Estimated by a model fitted to DFT

Compound; Space group; Case; Functional; Result
Si2N2O; Cmc21; Al_Si substitution paired with manganese substituting for silicon; estimated HSE06; complex binding energy, Al_Si(-1) + Mn_Si(+1) → Al_Si–Mn_Si(0) 0.98 eV
wurtzite ZnO; -; complex of substitutional C on the Zn sublattice and an O_i interstitial; ML-HSE06; binding energy (positive if they attract) (C_Zn(+2) + O_i(0) → C_Zn–O_i(+2)) 1.14 eV
baddeleyite (ZrO2); -; Se on O's site next to interstitial Zr; estimated HSE06; pair binding energy (Se_O(0) + Zr_i(+2) → Se_O–Zr_i(+2)) 0.47 eV
HfO2; Pca21; W occupying one Hf site paired with a single Lu atom replacing Hf at nearest-neighbour distance; estimated HSE06; binding energy, neutral complex from neutral partners 3.15 eV
3C-SiC; -; substitutional As on the Si sublattice next to a Be_C substitution; ML-estimated HSE06; binding energy for E_F pinned at the conduction band's bottom 1.94 eV
α-Al2O3; -; In_Al substitution next to tungsten on the aluminum site; ML-estimated HSE06; binding energy for E_F pinned at mid-gap 0.04 eV
silicon; -; one N atom in an interstitial position paired with the Ga_Si substitutional defect at nearest-neighbour distance; estimated HSE06; binding energy (positive if they attract) (Ga_Si(-1) + N_i(+1) → Ga_Si–N_i(0)) 0.93 eV
zinc-blende InP; F-43m; Be_In-La_In complex; ML-estimated HSE06; binding energy (positive if they attract) (Be_In(-1) + La_In(0) → Be_In–La_In(-1)) 0.2 eV
diamond; -; nearest-neighbor pair of Se on the C site and P at a C site; surrogate HSE06; reaction energy gain for P_C(+1) + Se_C(+1) → P_C–Se_C(+2) -2.06 eV
zinc-blende GaAs; F-43m; nearest-neighbor pair of a Ga atom at an interstitial site and a C_i interstitial; ML-HSE06; fixed-charge binding energy for C_i(0) + Ga_i(+1) → C_i–Ga_i(+1) 1.34 eV
wurtzite GaN; -; As on the Ga sublattice with Al substituting for Ga as its nearest neighbour; ML-predicted HSE06; reaction energy gain for Al_Ga(0) + As_Ga(+2) → Al_Ga–As_Ga(+2) -0.03 eV
quartz-type GeO2; -; complex of La in place of one Ge atom and Mg in place of one Ge atom; ML-estimated HSE06; charge-neutral pair binding energy 2.36 eV
SiGe, ordered as zinc blende (the real alloy is random); -; complex of a V_Ge vacancy and interstitial N; ML-HSE06; pair binding energy at total charge 0 2.61 eV
cubic BN; -; Mn interstitial beside Si on the N site; ML-estimated HSE06; E_B (neutral) 3.99 eV
rutile SnO2; P42/mnm; substitutional Ca on the Sn site as a nearest neighbour of H at an interstitial site; ML-predicted HSE06; association energy for Ca_Sn(-1) + H_i(+1) → Ca_Sn–H_i(0) 1.13 eV
wurtzite BeO; P63mc; complex of As at an O site and F on the O site; surrogate HSE06; binding energy with pair and constituents neutral 5.61 eV